MnSn8Ge7F48 [Cmc21] by ML-r²SCAN, quasi-harmonic to first order → direction-averaged linear expansion coefficient α_L(300 K) computed with the r2SCAN functional 25.5 ppm/K
a-SiO₂/a-HfO₂ heterostructure with a ternary oxide interlayer of 50 cation% Eu and 50 cation% Nb by ML-r²SCAN (remark: a learned potential made the glass; this method failed a lab check; the HfO2 is largely crystalline) → change in threshold voltage -0.236 V
triple perovskite Ba₃CoNb₂O₉, neutral Co vacancy, Co-rich by ML-r²SCAN+U → defect formation energy 4.01 eV
Ti1 V1 Zn4 [Immm, no. 71] by ML-r²SCAN → estimated electronic band gap 0.00 eV